Estimates from a network trained on simulations for real and hypothetical materials (not first-principles results)

La1 Pd2 Pt1 Si1 (P4mm, tetragonal) | ML-r2SCAN meta-GGA | unscreened plasma energy of free electrons 4.43 eV
ZnIn4Al2 (Cmmm) | ML-r2SCAN+rVV10 | width of hyperbolic range 0.000 eV
Ca2 Ga4 Ir1 Mn3 (P-4m2, tetragonal) | ML-r2SCAN meta-GGA | elastic constant (C44) 47.1 GPa
Y2BiSO8 (Cmmm) | ML-r2SCAN meta-GGA | absorption of a small sphere in water (700 to 1350 nm) 9.0 μm²/μm³
ZrAuZn (P-62m) | ML-r2SCAN meta-GGA | interband ε2 (1 eV) 32.8
Al1 Co3 Ga4 Sr2 (P-4m2, tetragonal) | ML-r2SCAN meta-GGA | interband ε2 (1.25 eV) 31.7
Al2 Rh3 Sr1 Ti12 Zn1 (Cmmm, orthorhombic) | ML-r2SCAN meta-GGA | rms Fermi velocity 2.34 ×10⁵ m/s
F3 Hg1 K1 (P-3, trigonal) | ML-r2SCAN+U | vibrational free energy (200 K) 2.9 meV/atom
Al1 In3 Sb4 (P-43m, cubic) | ML-GW (G₀W₀@r2SCAN) | predicted least direct gap with spin-orbit coupling 0.68 eV
Lu3SbO3 (C2/m) | ML-r2SCAN meta-GGA | vibrational free energy (1000 K) -348 meV/atom
cubic ScAl₃(111) deposited on SiC(110) [F-43m] | ML-r2SCAN+rVV10 | shortest distance across 2.04 Å
Ca3 Mg4 Pt4 (Pmmm, orthorhombic) | ML-r2SCAN meta-GGA | highest plasma frequency 4.26 eV
C1 La4 O14 Pt2 Ra2 Si3 (P4/mbm, tetragonal), Pt-on-La antisite defect (Pt(La)), Δμ at the growth limit of lowest defect ΔH_f | ML-r2SCAN with HSE06 band edges (remark: further charges may be stable) | formation energy with Fermi level at valence band top (charge +1) 2.80 eV
Ca1 Co3 Si7 (R-3c, rhombohedral) | ML-r2SCAN meta-GGA | states at Fermi level 0.245 per eV per atom
As1 B1 Mg3 S7 (Pnma, orthorhombic), (010)-oriented surface, from the bulk band edges | ML-r2SCAN+rVV10 | electron affinity 4.75 eV
Cu6 Ga1 Mg14 Sn3 (P-4m2, tetragonal) | ML-r2SCAN meta-GGA | plasmonic quality −ε1/ε2 at 633 nm 0.58
Br3 Pb1 Tl1 (Pm, monoclinic) | ML-HSE06 hybrid DFT | predicted least direct gap 3.35 eV
Ba12Sr9Ca4Y3 (R-3m) | ML-r2SCAN meta-GGA | density 3.09 g/cm³
Bi1 P2 Sc1 Se6 (R-3, rhombohedral) | ML-r2SCAN and r2SCAN+rVV10 | highest polar longitudinal frequency 447 cm-1
Co15 Ga18 Ni1 Pt2 (P6₃/mcm, hexagonal) | ML-r2SCAN meta-GGA | largest atomic moment 1.24 μB
As2 Ba1 Si1 (I-42d, tetragonal) | ML-r2SCAN+rVV10 shifted to the HSE06 gap | refractive index at 589 nm (along c) 3.50
VCo4Al5 (P4/mmm) | ML-r2SCAN meta-GGA | sunlight absorbed by an opaque piece 46.1 %
C₁₄H₈O₄ (P2₁/c, monoclinic) | ML-r2SCAN+rVV10 | predicted gap slope with log volume 1.76 eV
LiPdPtBi (F-43m) | ML-r2SCAN meta-GGA | longitudinal sound speed 3.33 km/s
Ag3 O24 Ru2 Sb1 Se6 (P2₁, monoclinic) | ML-r2SCAN+U | largest atomic moment 1.01 μB
Bi1 Br2 Ni2 Se4 Tl1 (P2₁/m, monoclinic), temp. 300 K | ML-r2SCAN+rVV10 | frequency below which heat is carried (50%) 37.2 cm-1
Au1 In1 S1 (Cm, monoclinic) | ML-r2SCAN+rVV10 and r2SCAN | electron polaron mass 0.329 m_e
Cr1 Eu2 Li1 O6 (P2₁/c, monoclinic) | ML-r2SCAN+U | spin polarisation of current 100 %
K2Sr2La3NiBr12Cl (P1) | ML-r2SCAN+rVV10 | volume 34.2 Å³ per atom
Nd3 P7 Ru6 Zr1 (P-6m2, hexagonal) | ML-r2SCAN meta-GGA | Debye temperature 422 K
Mn2YSe6 (C2/m) | ML-r2SCAN+rVV10 | mean phonon frequency 149 cm-1
Mg23 N1 Y6 (Fm-3m, cubic) | ML-r2SCAN meta-GGA | states at Fermi level 0.578 per eV per atom